Surrogate-model predictions for real and hypothetical materials (not first-principles results):

## InAs(001) covered by VP
ML-r2SCAN results
specific interface energy γi: 1.4 J/m²

## CdTe(001) covered by HfRu
ML-r2SCAN results
specific interface energy γi: 0.9 J/m²

## ZnSe(110) covered by GdSi
ML-r2SCAN results
specific interface energy γi: -1.1 J/m²

## GaN(10-10) covered by Y2Au
ML-r2SCAN results
specific interface energy γi: -0.9 J/m²

## LaS on GaN(0001)
ML-r2SCAN results
specific interface energy γi: 1.4 J/m²

## SiGe(110) covered by VPt
ML-r2SCAN results
specific interface energy γi: 0.4 J/m²

## NiB on InP(110)
ML-r2SCAN results
specific interface energy γi: 0.9 J/m²

## AlAs(110) covered by Ni3Si
ML-r2SCAN results
specific interface energy γi: 1.3 J/m²

## K on AlP(110)
ML-r2SCAN results
specific interface energy γi: 0.3 J/m²

## Si(001) covered by ScRu, with segregated Te
ML-r2SCAN results
specific interface energy γi: -0.5 J/m²

## AlSb(001) covered by TiB
ML-r2SCAN results
specific interface energy γi: 1.5 J/m²

## ZnTe(001) covered by Pd5B2
ML-r2SCAN results
specific interface energy γi: 0.7 J/m²

## Ti3Pt on α-Ga2O3(11-20)
ML-r2SCAN results
specific interface energy γi: -4.5 J/m²

## Ga2AsSb(110) covered by Mo2N
ML-r2SCAN results
specific interface energy γi: 1.1 J/m²

## ZnO(000-1) covered by TiC
ML-r2SCAN results
specific interface energy γi: -3.5 J/m²

## 3C-SiC(001) covered by NiSi
ML-r2SCAN results
specific interface energy γi: 2.0 J/m²